Estimates, from a fitted model

Columns: ML-estimated band gap [eV]; ML-estimated energy of formation [eV/at.]
Sr2Ni(PO2)6: 3.93, -2.41
La2MgMoO6: 0.99, -3.15
Na2ZnBi(SH)S3: 2.04, -0.76
Cs0.08Li1.92SiS3: 4.13, -1.26
Cs2Sn(InS3)2: 2.81, -1.00
NaGa(GeSe3)2: 2.44, -0.63
Tl9Tb0.9Ce0.1Te6: 0.51, -0.48
Ag2ZnSi3Se8: 2.55, -0.55
KCaBi5O9: 2.84, -1.56
Cu0.05Ag0.95SO4: 0.99, -1.05
Mg4ZrN4: 2.80, -1.21
SiSbSe3: 1.18, -0.39
Mg0.95Zn0.05Sb2: 0.95, -0.26
Mo0.8W0.2O2: 0.95, -2.07
ZnSc2S0.3Se3.7: 1.41, -1.62
Cu4GeSe4: 1.08, -0.27
RbYSe2: 3.23, -2.00
Al2Mo3S12: 1.87, -0.70
Sr2CdO2Cl2: 3.68, -2.58
magnesium germanium phosphide: 2.08, -0.41
Ca3Ta4Zn6Se17S2: 1.77, -1.09
CuYb2O4: 2.43, -2.85
In1.6Ag0.4Se2.7: 1.16, -0.57
BaInAgO3: 2.56, -1.83
Be2Si2As2.9Sb0.1P: 1.69, -0.32
Li6PO5Br0.05Cl0.95: 7.23, -2.47
CsPdBr2.74Cl0.26: 1.74, -1.16
Sb24TlO39: 3.21, -1.46
LiZnO0.1N0.9: 2.05, -0.59
Na2Sb8Te3: 0.61, -0.26
SnCl1.7F0.3 (Pnma): 3.94, -1.29
TlAg2AsS4: 1.74, -0.19